Estimates, from a fitted model

# ML-estimated total thermal conductivity [W/(m K)]; ML-estimated rigidity modulus [GPa]; ML-estimated Debye θ [K]
Ca2.9Co0.1Al2Si3O12H0.28 5.8 106 808
Cu3GeP7 4.2 52 418
NdCl3O9 1.5 14.0 264
tin chromium iodide (Sn0.85Cr0.15I2) 0.49 8.0 116
GdOS2Sb 1.8 30.9 247
Rb3KO2 1.3 10.1 194
CGe 536 164 741
Cu3NbS3.83Se0.17 3.6 25.5 289
S3SbSc 1.6 21.7 261
Sc1.09Yb0.91Si2O7 5.0 70 566
gallium carbide (Ga4C3) 10 91 522
lithium silver indium selenide (Li0.89Ag0.11InSe2) 2.3 16.8 213
K3LaP2 1.4 13.3 236
magnesium tungsten oxide (Mg3WO6) 4.7 83 549
cesium scandium rhenium sulfide (Cs7Sc3Re4S16) 1.0 13.9 180
Ag2BaSe4Si 0.47 15.9 178